Surrogate-model predictions

CuInSe2 (101)/ScNiBi (110) by surrogate r2SCAN+rVV10 -> interface separation energy 1.39 J/m^2